Estimated by a model fitted to DFT

ML-HSE06 gives a vacant C site and a single Cl interstitial on neighbouring sites in 3C-SiC a E_B (neutral) of 3.5 eV. estimated HSE06 gives one Li atom in an interstitial position as a nearest neighbour of a single Nb atom replacing Hf in m-HfO2 a binding energy when E_F lies at the host's own trapped hole's level of -0.09 eV.